Machine-learning estimates, not calculations

Formula  Space group  Case  Theory  Remark  Result
4H-SiC  P63mc  Sc on C's site next to vanadium (V, which isn't a vacancy) on Si's site  ML-HSE06  shallow levels aren't counted  (0/-) level relative to the valence band maximum 2.22 eV
baddeleyite-type HfO2  -  extra Co atom between lattice sites and Be on the Hf sublattice on neighbouring sites  surrogate HSE06  -  binding energy of the +3 complex 1.91 eV
alpha-Al2O3  R-3c  Hf on Al's site next to Sn on Al's site  ML-estimated HSE06  -  binding energy (positive if they attract) (Fermi level at the valence band's top) -0.41 eV
α-quartz SiO2  -  Te on the O site beside Al on the Si site  surrogate HSE06  shallow levels aren't counted  0/-1 level relative to the VBM 3.54 eV
β-Ga2O3  C2/m  La substituting for Ga next to a Ga_i interstitial  estimated HSE06  -  fixed-charge binding energy for La_Ga(0) + Ga_i(+3) → La_Ga–Ga_i(+3) 0.37 eV
diamond cubic Si  Fd-3m  Pd_Si-S_Si pair  surrogate HSE06  shallow levels aren't counted  ε(+2/+1) − E_V 0.24 eV
bixbyite In2O3  -  Mn_i defect as a nearest neighbour of a single C atom replacing O  ML-HSE06  -  reaction energy gain for C_O(+4) + Mn_i(+2) → C_O–Mn_i(+6) -1.77 eV
wurtzite GaN  -  nearest-neighbor pair of selenium substituting for nitrogen and carbon on the nitrogen site  ML-estimated HSE06  -  binding energy (Fermi level at the conduction band's bottom) 0.5 eV